A fitted model's guesses

ML-r2SCAN+rVV10 run on Rb3PaGe2Te6 (P-1), neutral vacancy on the Te sublattice (V_Te), Te-rich growth conditions finished: formation energy = 2.08 eV
ML-r2SCAN+rVV10 run on a-Si20.3Hf8.7Zr4.3O66.7 (remark: a learned potential made the glass) finished: formation energy per atom = -3.21 eV per atom
ML-r2SCAN meta-GGA run on Ni3Si in contact with a-Al2O3 (remark: a learned potential made the glass) finished: ideal work of separation with unrelaxed surfaces = 1.30 J/m²
ML-r2SCAN meta-GGA run on La2MgHfO6 (P21/c) finished: predicted bandgap energy = 5.03 eV
ML-r2SCAN meta-GGA run on CaZnSnN2 (I4mm) finished: shear modulus of elasticity = 40.1 GPa
ML-r2SCAN+rVV10 with HSE06 band edges run on P3221 SiO2(01-11) on P-3m1 MgBr2(0001) finished: VBO (SiO2 relative to MgBr2) = -1.83 eV
ML-HSE06 hybrid DFT run on ScMoO4 (P-1) finished: predicted bandgap energy = 1.89 eV
ML-r2SCAN+rVV10 with HSE06 band edges run on Pd(110)/single-layer α-In2Se3 (tetrahedral In down) junction (remark: this method failed a lab check) finished: barrier height ΦBn = 0.51 eV
ML-HSE06 hybrid DFT run on C13H17FO2 (R3), C vacancy (remark: further charges may be stable) finished: (+/0) level relative to the valence band maximum = 0.47 eV
ML-r2SCAN+rVV10, averaged at 300 K run on LiBa3RuO6 (Cm) finished: avg. mh* = 11.5 m0
ML-r2SCAN with HSE06 band edges run on Sr2Si5N8 (Pmn21), N on Si's site (remark: further charges may be stable) finished: (0/-) level relative to the valence band maximum = 2.72 eV
ML-r2SCAN with HSE06 band edges run on Ra3ZnO4 (P-43m), O-site Cl (Cl_O) (remark: further charges may be stable) finished: (+/0) level relative to the valence band maximum = 2.70 eV
ML-r2SCAN meta-GGA run on Ba2Sn5PdPtW2 (P4/nmm) finished: predicted bandgap energy = 0.00 eV
ML-r2SCAN+rVV10 with HSE06 band edges run on TaC(100)/YOF(0001) interface (remark: this method failed a lab check) finished: barrier height ΦBn = 1.95 eV
ML-r2SCAN meta-GGA run on Hf4V3As2S6 (R3m) finished: bulk modulus K = 80 GPa
ML-r2SCAN+rVV10 run on bilayer of TlSe (remark: this method failed a lab check) finished: W_sep = 0.350 J/m²
ML-r2SCAN meta-GGA run on La2MgZn3 (P-3m1), (10-10) surface finished: surface energy σ = 1.00 J/m²
ML-r2SCAN meta-GGA run on Ag2Sc2SnS6(001) (C2/m) finished: ionisation energy = 4.92 eV
ML-r2SCAN+rVV10 run on K4SrI6 (P4/mnc), neutral I vacancy, I-rich finished: formation energy = 3.67 eV
ML-r2SCAN meta-GGA run on amorphous SiO2/HfO2 with an oxide layer of 50% Gd and 50% Zr, at 10.9×10¹⁴ cations/cm² (remark: a learned potential made the glass; this method failed a lab check; the HfO2 is largely crystalline) finished: threshold-voltage change (ΔVTH) = -0.257 V
ML-rev-vdW-DF2 run on Hf2CuBeAl2 (C2/m) finished: E_form = -0.38 eV per atom
ML-r2SCAN meta-GGA run on a-La–Ba–Lu–O–N (20.4 at.% La, 20 at.% Ba, 5 at.% Lu, 47.5 at.% O and 7.1 at.% N) (remark: a learned potential made the glass) finished: static dielectric constant = 20.8
ML-r2SCAN meta-GGA run on a-ZrSbSe (atomic ratio Zr:Sb:Se = 21:23:56) (remark: a learned potential made the glass) finished: static dielectric constant = 25.3
ML-r2SCAN+rVV10 run on bilayer of CoTe (remark: this method failed a lab check) finished: W_sep = 0.368 J/m²